O$_{5}$H$_{5}$Cs (space group Pnma, No. 62) / ML-r2SCAN+rVV10 (remark: without LO-TO splitting) / highest phonon wavenumber at q = 0 (without LO–TO splitting) 3731 1/cm
Gd$_{2}$PoS$_{2}$ (space group P$\bar{3}$m1, No. 164) / ML-r2SCAN+rVV10 (remark: without LO-TO splitting) / highest phonon wavenumber at q = 0 (without LO–TO splitting) 283 1/cm